Estimates from a network trained on simulations for real and hypothetical materials (not first-principles results).

ML-HSE06 run on Y3O4Br [Cmcm], N on O's site (remark: further charges may be stable) finished: acceptor ionization energy (0/-) = 2.36 eV
ML-r2SCAN run on crystalline VN on amorphous ZrO2 with 2 O/nm² between them (remark: a learned potential made the glass) finished: unrelaxed interfacial separation energy per unit area = 3.14 J m-2
ML-r2SCAN+rVV10 run on BL ZrSbBr (SG #59) (remark: this method failed a lab check) finished: work of separation = 0.283 J m-2
ML-r2SCAN with HSE06 band edges run on gadolinium on a diamond(110) substrate (remark: this method failed a lab check; 4f levels left out) finished: n-type barrier height = 4.18 eV
ML-r2SCAN run on CuZnS2 [I-42d, #122], (110) surface plane finished: WF = 5.99 eV
ML-r2SCAN+rVV10 run on amorphous Mo80Ca20 oxide (remark: a learned potential made the glass) finished: tensile modulus = 42.1 GPa
ML-r2SCAN run on crystalline Os3Nb on zirconia (remark: a learned potential made the glass; this method failed a lab check) finished: EWF = 4.33 eV
ML-r2SCAN+rVV10 run on Fr2EuI2Cl2 [I4/mmm, #139] finished: m_e* = 0.42 m_e